Learned estimates of DFT results (not calculations):

* K2Ca3Br8 in C2/m: ML-r²SCAN+rVV10 net magnetization 0.000 μB/atom
* CrSr3O5 in No. 62: ML-r²SCAN+U net magnetization 0.000 μB/atom
* Al4ZnLa5 in No. 123: ML-r2SCAN net magnetization 0.001 μB/atom
* La2(CN2)3 in C2/c: ML-r²SCAN+rVV10 net magnetization 0.000 μB/atom